Surrogate-model predictions

β-Si3N4 [P63/m, hexagonal], complex formed by an interstitial chromium atom and lanthanum on the silicon site (Cr_{i}–La_{Si}); surrogate HSE06 (remark: shallow levels aren't counted); (0/-) defect level above the top of the valence band 4.12 eV
baddeleyite-type HfO2, complex formed by an interstitial copper atom and an interstitial chromium atom (Cu_{i}–Cr_{i}); surrogate HSE06; pairing energy for Cr_{i}^+ + Cu_{i}^+ → (Cr_{i}–Cu_{i})^2+ (positive means attraction) 0.16 eV
4H-SiC, complex formed by zirconium on the silicon site and indium on the silicon site (Zr_{Si}–In_{Si}); surrogate HSE06; pairing energy for neutral pair from neutral constituents (positive means attraction) 0 eV
beta-Ga2O3 [C2/m, monoclinic], complex formed by interstitial gallium and niobium on the gallium site (Ga_{i}–Nb_{Ga}); estimated HSE06; pairing energy for E_F at midgap (positive means attraction) -1.44 eV
monoclinic ZrO2, complex formed by selenium on the oxygen site and fluorine on the oxygen site (Se_{O}–F_{O}); ML-predicted HSE06; pairing energy for F_{O}^+ + Se_{O}^2+ → (F_{O}–Se_{O})^3+ (positive means attraction) -0.12 eV
BN [F-43m, cubic], complex formed by selenium on the nitrogen site and lanthanum on the boron site (Se_{N}–La_{B}); ML-estimated HSE06; pairing energy for La_{B}^0 + Se_{N}^- → (La_{B}–Se_{N})^- (positive means attraction) 0.98 eV
diamond cubic Si, complex formed by a substitutional scandium atom and a substitutional gold atom (Sc_{Si}–Au_{Si}); ML-HSE06; pairing energy for Au_{Si}^+ + Sc_{Si}^0 → (Au_{Si}–Sc_{Si})^+ (positive means attraction) 1.68 eV
diamond (C), complex formed by an interstitial chromium atom and a substitutional bismuth atom (Cr_{i}–Bi_{C}); ML-estimated HSE06; pairing energy for Bi_{C}^- + Cr_{i}^+ → (Bi_{C}–Cr_{i})^0 (positive means attraction) 2.95 eV
corundum Al2O3, migration of the nitrogen interstitial, q = -1; ML-estimated r2SCAN; migration barrier 1.8 eV
ZrSiO4 [I41/amd, tetragonal], complex formed by a missing zirconium atom and cadmium on the silicon site (V_{Zr}–Cd_{Si}); ML-estimated HSE06; pairing energy for Cd_{Si}^- + V_{Zr}^0 → (Cd_{Si}–V_{Zr})^- (positive means attraction) 1.96 eV
wurtzite ZnO [P6₃mc, no. 186], complex formed by a Nb-on-Zn substitution and a B-on-Zn substitution; surrogate HSE06; pairing energy for B_{Zn}^+ + Nb_{Zn}^2+ → (B_{Zn}–Nb_{Zn})^3+ (positive means attraction) -0.52 eV
zinc-blende ZnSe [F-43m, cubic], complex formed by a missing zinc atom and titanium on the zinc site (V_{Zn}–Ti_{Zn}); ML-estimated HSE06; pairing energy for E_F at the VBM (positive means attraction) 0.37 eV